Machine-learning estimates, not calculations

1. I4/mmm TiAl3(101) on R-3m LiPb(11-20): ML-r²SCAN+rVV10 work of separation (WoS) 1.6 J m-2
2. Ce(001)/rutile-structured SiO2(110) stack: ML-r²SCAN+rVV10 (remark: this method failed a lab check: a work of adhesion's change between two substrates) interfacial cleavage energy 1.89 J m-2